We used a machine-learned model to estimate what the named method would give for every value below; these are not calculations or measurements. Some random noise has been added.

The ML-DFT-HSE06 prediction for the pair binding energy (> 0 is attractive) for neutral defects of a complex of a vacancy on the zinc sublattice and hafnium substituting for zinc in monoclinic indium gallium zinc oxide (P2/m, #10, ordered alloy) is 4.5 eV.
Within ML-DFT-HSE06, the complex binding energy (positive = bound) for neutral pair from neutral constituents for the Sb(O)-W(i) associate in rhombohedral LaAlO3 (R-3c, #167) comes to about 4.4 eV.
Going by ML-DFT-HSE06, the binding energy (positive if they attract) (between neutral defects) for a vacancy of Si next to H on O's site in Si2N2O (Cmc21) should be 3.7 eV.
At the ML-DFT-HSE06 level, the pairing energy (positive if bound) for neutral pair from neutral constituents for the Bi-Bi pair (Bi_Sn–Bi_O) in α-OSn (P4/nmm) is 0.8 eV.
The ML-DFT-HSE06 result for the binding energy E<sub>b</sub> (neutral pair from neutral constituents, positive means attraction) of a vacancy of Cu next to interstitial H in Cu2O (Pn-3m) is about 2.55 eV.
The ML-DFT-HSE06 functional places the Eb (positive = bound) for neutral pair from neutral constituents for C on Si's site next to interstitial Mo in Si2N2O (Cmc21) at 4.2 eV.
ML-DFT-HSE06 | a vanadium interstitial adjacent to Hf substituting for Sn in cassiterite (tin(IV) oxide) | E_b (neutral pair from neutral constituents, positive means attraction) | 0.7 eV
We consider a single titanium atom replacing W adjacent to one vanadium atom in place of a host W atom in 1L WS2, for which the ML-DFT-HSE06 complex binding energy (sum of the two neutral formation energies minus that of the neutral pair) is 0.7 eV.
Checked the ML-DFT-HSE06 binding energy (positive if they attract) (between neutral defects) for a pair made of the Cl interstitial and the Cu interstitial ($\mathrm{Cl_{i}}$–$\mathrm{Cu_{i}}$) in rutile GeO$_2$ (No. 136) and got 2.2 eV.
This section concerns sodium on the W sublattice directly beside a single boron adatom in 1L WS2, whose neutral-pair binding energy (positive when the pair is more stable than its separate neutral parts) in ML-DFT-HSE06 is about 3.5 eV.
What does ML-DFT-HSE06 give for the binding energy (neutral defects, positive = bound) of the (As_O + C_Sc) complex in C-type scandia? about 4.4 eV.
Note on a vacancy of S next to Sb on Mo's site in 2H-MoS2 (P63/mmc): binding energy of the complex for neutral pair from neutral constituents (energy cost of separating the pair) with ML-DFT-HSE06 is 1.8 eV.
[ML-DFT-HSE06] The binding energy Eb (neutral pair from neutral constituents, isolated defects minus complex) for a H–Al defect pair (H_{O}–Al_{i}) in corundum (aluminum oxide) is 1.3 eV.
For a system consisting of a nearest-neighbor Au(i)–Sb(In) pair in bixbyite indium sesquioxide, the ML-DFT-HSE06 E_bind (isolated defects minus complex) for neutral pair from neutral constituents is about 0.6 eV.
The value we adopt for the ML-DFT-HSE06 binding energy Eb (isolated defects minus complex) for neutral pair from neutral constituents of a H–vacancy defect pair (H_{O}–V_{O}) in cassiterite (tin dioxide) is 1.0 eV.
Estimated binding energy (positive if they attract) (between neutral defects) for a substitutional arsenic impurity at the cadmium site paired with a substitutional bromine impurity at the tellurium site (As_Cd–Br_Te) in cubic cadmium telluride (ML-DFT-HSE06): about 0.5 eV.
